{"compound": "S4 Sn1 Sr2", "space_group": "P2_1/m", "method": "ML-r²SCAN+rVV10", "effective hole mass [m_0]": 0.84}
{"compound": "amorphous Ni0.5Fe0.5 (density 1.698 g/cm³)", "method": "ML-r²SCAN+rVV10", "remark": "a learned potential made the glass", "E_form [eV atom⁻¹]": 0.14}
{"compound": "NaVMoWO9", "space_group": "P-1", "method": "ML-r2SCAN", "bulk modulus B [GPa]": 47.7}
{"compound": "Sb1 Se3 Si2 Y6", "space_group": "C2/m", "method": "ML-HSE06", "predicted Eg [eV]": 0.00}
{"compound": "Tl2WF6", "space_group": "P6122", "method": "ML-r²SCAN+U", "effective hole mass [m_0]": 13.4}
{"compound": "Eu1 Fr1 S2", "space_group": "R-3m", "method": "ML-r²SCAN+rVV10", "intraband plasma frequency [eV]": 1.13}
{"compound": "amorphous Sb27Ga8Ge14Se51", "method": "ML-HSE06", "remark": "a learned potential made the glass", "predicted E_gap (excl. tail states) [eV]": 1.76}
{"compound": "orthorhombic Ag2SeO4(001)/cubic ZnTe(100), lattice match 2", "method": "ML-r²SCAN+rVV10 with HSE06 band edges", "Ev(Ag2SeO4) - Ev(ZnTe) [eV]": -1.56}
{"compound": "Co1 N5 Ti2 Y2", "space_group": "R-3m", "method": "ML-r2SCAN", "shear modulus G [GPa]": 132}
{"compound": "SiGe (65.625% Ge)/SiGe (28.125% Ge) heterostructure on Si0.53125Ge0.46875(001)", "method": "ML-HSE06 + spin-orbit coupling", "remark": "this method failed a lab check", "Ev(Si0.34375Ge0.65625) - Ev(Si0.71875Ge0.28125) [eV]": 0.31}
{"compound": "AgTiNbO5", "space_group": "I4/mmm", "method": "ML-r2SCAN", "effective hole mass [m_0]": 3.6}
{"compound": "interface between CoAl and AlN(000-1)", "method": "ML-r²SCAN with HSE06 band edges", "remark": "this method failed a lab check", "electron Schottky barrier [eV]": 1.85}
{"compound": "Al3 In1 Sb4", "space_group": "P-43m", "system": "Sb(i), growth conditions giving the lowest defect formation energy", "method": "ML-r²SCAN+rVV10 with HSE06 band edges", "remark": "further charges may be stable", "E_form (EF at midgap) [eV]": 3.18}
{"compound": "amorphous Ge38Se21Te20Ga11S10", "method": "ML-HSE06", "remark": "a learned potential made the glass", "predicted E_gap (excl. tail states) [eV]": 1.68}
{"compound": "amorphous As91Sc9 oxynitride with 22% N", "method": "ML-r2SCAN", "remark": "a learned potential made the glass", "E_form [eV atom⁻¹]": -1.60}
{"compound": "Ca2 O7 P2", "space_group": "C2/m", "method": "ML-r2SCAN", "electron effective mass m* [m_0]": 0.55}